Q: What does ML-r2SCAN+rVV10 with HSE06 band edges give for a Sn$_{\mathrm{Sb}}$ center in Ce$_{3}$Au$_{3}$Sb$_{4}$ (space group I-43d) (remark: further charges may be stable)?
A: The acceptor level (0/-) below E$_{c}$ is 0.76 eV.